Source of all values: a machine-learned model estimating the named method's output, not calculations or measurements. Some random noise has been added.

The pair binding energy (neutral charge states, negative if unbound) for the Zr_Y substitutional defect as a nearest neighbour of a single C atom replacing O in bixbyite Y2O3, according to ML-predicted HSE06, is 3.7 eV.
The binding energy (energy released when two neutral defects form a neutral pair) obtained with ML-predicted HSE06 for the 1NN complex of Sb on the O sublattice with Ge occupying one Al site in α-Al2O3 is 4.4 eV.
Estimated binding energy (drop in energy from two distant neutral defects to one neutral pair) for the 1NN complex of Au substituting for B with interstitial Ni in BAs (F-43m) (ML-predicted HSE06): about 2.2 eV.
We report the ML-predicted HSE06 pair binding strength (energy by which the neutral pair lies below its separate neutral constituents) for the 1NN complex of C at an interstitial site with one S atom in an interstitial position in ZrO2 (P21/c) as 1.5 eV.
Using ML-predicted HSE06, we find that the defect-pair binding energy for the first-neighbour pair formed by Fe at an interstitial site and Hf substituting for C in diamond (remark: all defects neutral) is 2.9 eV.
At the ML-predicted HSE06 level, the binding energy (neutral pair relative to its separate neutral parts, positive if bound) for a single P atom replacing C next to an extra Cu atom between lattice sites in 4H-SiC is 0.6 eV.
